Calculated results with some random noise added

formula & space group & system & theory & remark & result \\
\hline
lanthana (La₂O₃) & P3̄m1 & vacancy-mediated aluminum diffusion on the lanthanum sublattice, hexagonal, triply negative & approximate r2SCAN & The lowest form's or the saddle's largest moves, in the smaller cell and then in HSE06, add up to over 0.8 Å, so HSE06's value is less sure & migration energy in the (0 0 1) plane 2.27 eV \\
BN & F-43m & Co migration by the interstitial mechanism, zinc-blende, charge +1, unpaired electrons: 2 & approximate HSE06 & - & migration energy (Em) for three-dimensional transport 1.41 eV \\
magnesia (MgO) & Fm3̄m & vacancy-mediated chlorine diffusion on the oxygen sublattice, rock-salt, triply positive & approximate HSE06 & - & migration energy (Em) for three-dimensional transport 1.47 eV \\
aluminum arsenide (AlAs) & F4̄3m & vacancy-mediated iron diffusion on the aluminum sublattice, zinc-blende, triply negative, unpaired electrons: 5 & approximate r2SCAN & - & migration energy (Em) for three-dimensional transport 1.61 eV \\